Surrogate-model predictions

Sr4As2O(001) (I4/mmm)/BeSiN2(010) (Pna2_1) was studied in ML-predicted r2SCAN+rVV10, where its ideal work of separation equals 1.73 J m-2.
MoTe2(0001) (P6_3/mmc)/AuBr(001) (P4_2/ncm) was studied in ML-predicted r2SCAN+rVV10, where its ideal work of separation equals 0.24 J m-2.
Dy(10-11) (P6_3/mmc)/TiH2(101) (I4/mmm) was studied in ML-predicted r2SCAN+rVV10, where its ideal work of separation equals 2.16 J m-2.
GeO2(01-11) (P3_121)/CdSnAs2(110) (I-42d) was studied in ML-predicted r2SCAN+rVV10, where its ideal work of separation equals 1.54 J m-2.
Within ML-predicted r2SCAN+rVV10, InP(110) (F-43m)/Ba2ZnAs2(010) (Ibam) is found to have an ideal work of separation of 0.61 J m-2.
TiRe(111) (Pm-3m)/Pd(110) (Fm-3m) was studied in ML-predicted r2SCAN+rVV10, where its ideal work of separation equals 5.5 J m-2.
I-42d AgInSe2(101) on F-43m ErNiSb(110) was studied in ML-predicted r2SCAN+rVV10, where its ideal work of separation equals 1.34 J m-2.
Within ML-predicted r2SCAN+rVV10, CoGe(001) (C2/m)/NdS(100) (Fm-3m) is found to have an ideal work of separation of 2.33 J m-2.
Within ML-predicted r2SCAN+rVV10, P4/nmm ThOS(001) on P41212 MgAs4(100) is found to have an ideal work of separation of 0.28 J m-2.
MnGa(001) (P4/mmm)/Na3OCl(100) (Pm-3m) was studied in ML-predicted r2SCAN+rVV10 (remark: this method failed a lab check: work of separation), where its ideal work of separation equals 1.7 J m-2.
Within ML-predicted r2SCAN+rVV10, CoGa3(001) (P4_2/mnm)/YInO3(10-10) (P6_3cm) (remark: this method failed a lab check: work of separation) is found to have an ideal work of separation of 1.9 J m-2.
CaCl2(010) (Pnnm)/TiO2(101) (I4_1/amd) was studied in ML-predicted r2SCAN+rVV10, where its ideal work of separation equals 0.43 J m-2.
LaRh2(111) (Fd-3m)/Ba4As2O(101) (I4/mmm) was studied in ML-predicted r2SCAN+rVV10 (remark: this method failed a lab check: work of separation), where its ideal work of separation equals 1.5 J m-2.
I4/mmm NbGa3(112) on Fm-3m LaTe(100) was studied in ML-predicted r2SCAN+rVV10, where its ideal work of separation equals 1.55 J m-2.
CoAl(100) (Pm-3m)/FeAl6(001) (Cmcm) was studied in ML-predicted r2SCAN+rVV10, where its ideal work of separation equals 5.8 J m-2.
Within ML-predicted r2SCAN+rVV10, P-3m1 HfS2(0001) on P63mc ZnS(0001)A [4H polytype] is found to have an ideal work of separation of 0.35 J m-2.